| Crystal | Space group | Case | Method | Remark | Result |
|---|---|---|---|---|---|
| Rb2NaI3 | Immm | (013) surface | ML-r²SCAN+rVV10 | - | surface energy γ 0.20 J/m^2 |
| Cu alloyed with In (T = 550 K) | - | - | ML-r²SCAN | - | ΔG_seg at grain boundaries -0.56 eV |
| rhombohedral Li3Sc8Zn2Cu2Pd6 | R-3m | - | ML-r²SCAN | - | plasma energy ħω_p 3.47 eV |
| rhombohedral Ca2Fe3Sn intermetallic | R-3m | (10-14) face | ML-r²SCAN | - | surface energy γ 0.96 J/m^2 |
| monoclinic mercury zinc selenide (Hg2ZnSe3) | Cc | - | ML-HSE | - | optical permittivity ε_opt 8.9 |
| Pb2ZnTeO6 | Fm-3m | (100) surface, from the bulk band edges | ML-HSE | - | IP 6.50 eV |
| tetragonal neodymium tin sulfide (Nd2SnS2) | I4/mmm | (100) face | ML-r²SCAN+rVV10 | - | vacuum work function 3.45 eV |
| film of orthorhombic Si2N2O (010) on sulvanite-type Cu3VSe4 (100) | - | - | ML-r²SCAN+rVV10 with HSE06 band edges | - | VBO (Si2N2O − Cu3VSe4) -1.24 eV |
| interface between ReSi and ZnO (0001) | - | - | ML-r²SCAN with HSE06 band edges | this method failed a lab check | electron Schottky barrier -0.76 eV |
| Fm-3m Ag(100) on R-3m KDyS2(0001) | - | - | ML-r²SCAN+rVV10 with HSE06 band edges | this method failed a lab check; 4f levels left out | electron Schottky barrier 2.92 eV |
| single-layer BiOCl in contact with Sn (100) | - | - | ML-r²SCAN+rVV10 | - | rigid work of separation 0.27 J/m^2 |
| tetragonal Tl2Ni2Mo15H4OsPd12 | P4/nmm | - | ML-r²SCAN | - | shear modulus of elasticity 61 GPa |
| Pd4Be3Si | Im-3m | (110) surface | ML-r²SCAN | - | vacuum work function 4.97 eV |
| trigonal W5SiB18 | P3m1 | (0001) face | ML-r²SCAN | - | vacuum work function 5.49 eV |
| amorphous La63Bi37 oxide | - | - | ML-r²SCAN | a learned potential made the glass | static relative permittivity 23.3 |
| amorphous SiO2/HfO2 with a mixed-oxide dipole layer (75% Mo, 25% Mg) | - | - | ML-r²SCAN | a learned potential made the glass; this method failed a lab check; the HfO2 is largely crystalline | threshold voltage shift -0.246 V |